Approximate values: calculated results with some random noise added.

Applied to strontium selenide (100) [Fm-3m] grown on gallium oxide (10-11) [R-3c], approximate r2SCAN+rVV10 gives the work of separation as about 1.2 J m-2.
The conduction band discontinuity ΔEc (positive if higher in LaOBr) that approximate r2SCAN+rVV10 with HSE06 band edges assigns to lanthanum oxybromide/WSi2N4 bilayer is 0.34 eV.
For interstitial chlorine at the interface of germanium grown on (110)-oriented silicon (1.59×10¹⁴/cm²) (remark: another sort of site lies lower), we find the approximate HSE segregation energy relative to bulk silicon to be -0.1 eV.
Approximate HSE puts the pair binding energy (positive = bound) for neutral pair from neutral constituents for a vacancy of Si next to interstitial F in diamond cubic Si (Fd-3m) at about 3.22 eV.
We report the approximate HSE segregation energy from bulk In0.5Ga0.5P for nitrogen substituted for arsenic or phosphorus at the interface between In0.5Ga0.5P and the GaAs(001) substrate (1.56×10¹⁴/cm²) as about -0.03 eV.
The table lists the approximate r²SCAN site energy when replacing nitrogen in the interior of In0.25Ga0.75N, with the main interface site taken as zero for P_N at the In0.25Ga0.75N/GaN(0001) interface (2.85×10¹⁴/cm²) as about 0.2 eV.
With the approximate HSE functional, the segregation energy from bulk In0.5Al0.5As for oxygen substituted for arsenic or phosphorus at the interface between In0.5Al0.5As and the InP(001) substrate (1.43×10¹⁴/cm²) works out to about 0.51 eV.
